None of the values below was calculated or measured; each is a machine-learned estimate of what the named method would yield. Some random noise has been added.

The ML-r2SCAN meta-GGA prediction for the interface segregation energy (lowest-energy interface site minus semiconductor bulk site) of Sb on the Si sublattice at the interface of Zr₅Pb₃ on Si(001) (remark: an idealized interface) is about -0.71 eV.
Turning to one Zn atom in an interstitial position sitting between the Li film and the SiGe(110) surface (remark: an idealized interface), the ML-r2SCAN meta-GGA best-site segregation energy amounts to -1.85 eV.
This section concerns Br on O's site next to Cr on La's site in hexagonal La2O3 (P-3m1), whose binding energy (positive if they attract) (between neutral defects) in ML-HSE06 hybrid DFT is 1.2 eV.
ML-r2SCAN meta-GGA puts the relaxed film-substrate work of separation for an overlayer of Ag(001) on rock salt-type TiN(001) with 1.1e15 H atoms per square centimetre at the buried interface (remark: not checked against measurements) at about 0.7 J/m².
Question: For a Mn–As defect pair (Mn(i)–As(Ge)) in diamond-cubic germanium, what is the pairing energy (neutral pair from neutral constituents, positive if bound) in ML-HSE06 hybrid DFT? Answer: 0.4 eV.
Going by ML-r2SCAN+rVV10, the film-substrate work of separation (including relaxation, with the impurity remaining on the surface where it is more stable) for the La(111)/Hf-terminated aluminium diboride-type HfB₂(0001) junction incorporating 13.1 C atoms per square nanometre (remark: this method has passed no lab check, and failed one on pairs that react) should be 3.7 J/m².
For the binding energy for neutral pair from neutral constituents (isolated defects minus complex) of Cr on La's site next to F on O's site in hexagonal La2O3 (P-3m1), ML-HSE06 hybrid DFT yields 0.19 eV.
For the binding energy E_b (energy released on pairing) for neutral defects of a vacancy of Zr next to Cd on Zr's site in HfZrO4 (Pc, an ordered alloy), ML-HSE06 hybrid DFT yields 0.35 eV.
